Within ML-r2SCAN+rVV10, amorphous C75Si16H9 at 2.265 g/cm³ (remark: a learned potential made the glass) is found to have a Young's modulus of 201 GPa.

melt-quenched amorphous Zr–Ta–Si–La–O (10.1 at.% Zr, 10.1 at.% Ta, 6.8 at.% Si, 5.5 at.% La and 67.4 at.% O) was studied in ML-r2SCAN+rVV10 (remark: a learned potential made the glass), where its Young's modulus equals 93 GPa.

Within ML-r2SCAN+rVV10, melt-quenched amorphous GeSbTe (atomic ratio Ge:Sb:Te = 30:12:58) (remark: a learned potential made the glass) is found to have a Young's modulus of 24 GPa.

Within ML-r2SCAN+rVV10, amorphous Hf51Si35Al8Mg6 oxide (remark: a learned potential made the glass) is found to have a Young's modulus of 111 GPa.

Within ML-r2SCAN+rVV10, amorphous Ge21S31Se30Te18 (remark: a learned potential made the glass) is found to have a Young's modulus of 14 GPa.

melt-quenched amorphous Ta–La–Zr–O (25 at.% Ta, 3.6 at.% La, 1.2 at.% Zr and 70.2 at.% O) was studied in ML-r2SCAN+rVV10 (remark: a learned potential made the glass), where its Young's modulus equals 89 GPa.

Within ML-r2SCAN+rVV10, melt-quenched amorphous GeTeSe (atomic ratio Ge:Te:Se = 25:13:62) (remark: a learned potential made the glass) is found to have a Young's modulus of 15 GPa.

melt-quenched amorphous ZrNbWSi (atomic ratio Zr:Nb:W:Si = 23:16:9:52) was studied in ML-r2SCAN (remark: a learned potential made the glass; the modulus is about 15% above a fully relaxed glass's), where its Young's modulus equals 170 GPa.

Within ML-r2SCAN+rVV10, melt-quenched amorphous Ta–Sn–O (25.6 at.% Ta, 3.5 at.% Sn and 70.9 at.% O) (remark: a learned potential made the glass) is found to have a Young's modulus of 95 GPa.

Within ML-r2SCAN+rVV10, amorphous Mg41Sr41P11B7 oxide (remark: a learned potential made the glass) is found to have a Young's modulus of 71 GPa.

amorphous La54P32Ta14 oxide was studied in ML-r2SCAN+rVV10 (remark: a learned potential made the glass), where its Young's modulus equals 69 GPa.

Within ML-r2SCAN+rVV10, amorphous Hf78Si13La9 oxide (remark: a learned potential made the glass) is found to have a Young's modulus of 129 GPa.

Within ML-r2SCAN+rVV10, amorphous Hf80Fe20 oxide (remark: a learned potential made the glass) is found to have a Young's modulus of 140 GPa.

a-FeAlYB (atomic ratio Fe:Al:Y:B = 44:29:15:12) was studied in ML-r2SCAN (remark: a learned potential made the glass; the modulus is about 15% above a fully relaxed glass's), where its Young's modulus equals 103 GPa.

melt-quenched amorphous AsSbS (atomic ratio As:Sb:S = 17:58:25) was studied in ML-r2SCAN+rVV10 (remark: a learned potential made the glass), where its Young's modulus equals 29 GPa.

melt-quenched amorphous Hf–Al–Si–O (22.2 at.% Hf, 8.3 at.% Al, 4.2 at.% Si and 65.3 at.% O) was studied in ML-r2SCAN+rVV10 (remark: a learned potential made the glass), where its Young's modulus equals 141 GPa.